Estimates for ideal, clean interfaces

When YSi(010) [Cmcm]/Ag2SO4(111) [Fddd] is calculated with ML-r²SCAN+rVV10 (remark: this method failed a lab check: work of separation), the interface separation energy is 2.38 J/m². When Rh(001) on B-ended CuAl2-structured Mo2B(001) is calculated with ML-r²SCAN+rVV10 (remark: this method has passed no lab check, and failed one on pairs that react), the work of interfacial separation per unit area is 5.4 J/m².